Properties predicted by machine learning for materials that may not exist (not simulated directly):

1. Be9C3N2 (P2/m): ML-DFT-r2SCAN mean lattice thermal conductivity with one isotope of each element at 300 K by the Boltzmann equation in r2SCAN 29.6 W/(m K)
2. SiTiTa4O8N4 (P21): ML-DFT-HSE06 formation energy -2.35 eV per atom